Compound  Symmetry  System  Method  Result
MnPd$_{8}$Pt$_{2}$  C2/m  -  ML-r2SCAN  stiffness coefficient c$_{12}$ 164 GPa
Mo$_{4}$RuP$_{4}$  C2/m  -  ML-r2SCAN  magnetization 0.014 T
Amm2 BaTiO3(010) on P-62m CaP(10-10)  -  -  ML-r2SCAN+rVV10  interface dipole Δ 0.39 eV
Pu$_{2}$HfTh$_{6}$Mg$_{3}$Ir$_{12}$  Cmmm  -  ML-r2SCAN  stiffness coefficient c$_{12}$ 106 GPa
Mg$_{6}$RhAg$_{2}$  P-3m1  -  ML-r2SCAN  small-sphere absorption in water over the 400–700 nm range 14.7 μm²/μm³
Zn$_{2}$Ga$_{3}$Sn$_{4}$  C2/m  -  ML-r2SCAN  ρλ along the most favorable axis 9.8 ×10⁻¹⁶ Ω m²
La$_{6}$Sc$_{2}$AlIn$_{14}$Au$_{4}$  Cmcm  -  ML-r2SCAN  ρλ along the most favorable axis 20.8 ×10⁻¹⁶ Ω m²
Ho$_{2}$Si$_{2}$O$_{7}$  Fd-3m  -  ML-r2SCAN  phonon free energy at 600 K -8 meV per atom
CaLa$_{2}$HfO$_{6}$  P2$_{1}$/c  -  ML-r2SCAN  splitting between the lowest and second-lowest conduction bands 0.02 eV
MgCrCu$_{2}$Ir$_{4}$  P-3m1  -  ML-r2SCAN  imaginary part of the interband dielectric function at 0.75 eV 63
C$_{6}$H$_{4}$Br$_{2}$N$_{2}$O  C2/c  -  ML-r2SCAN+rVV10 shifted to the HSE06 gap  estimated absorption onset relative to the band gap 0.089 eV
Rb$_{4}$NaCuO$_{3}$  C2/m  T = 300 K  ML-r2SCAN+U  κ$_{L}$ 0.94 W/mK